Tm5CuNiPd intermetallic in P6/mmm | ML-r²SCAN | spectral position of the reflectivity minimum 473 nm
Sc6RuBi2 in P-62m | ML-r²SCAN | spectral position of the reflectivity minimum 567 nm
ZrCoPdCu intermetallic in R-3m | ML-r²SCAN | spectral position of the reflectivity minimum 542 nm
ZrGa2 in R3m | ML-r²SCAN | spectral position of the reflectivity minimum 494 nm
LaTa4In in C2/m | ML-r²SCAN | spectral position of the reflectivity minimum 460 nm
Ca2NiPd3Zr4 in P-4m2 | ML-r²SCAN | spectral position of the reflectivity minimum 460 nm
calcium gold silicide (Ca4Au3Si) in Pmm2 | ML-r²SCAN | spectral position of the reflectivity minimum 451 nm
YAgRu intermetallic in P63/mmc | ML-r²SCAN | spectral position of the reflectivity minimum 486 nm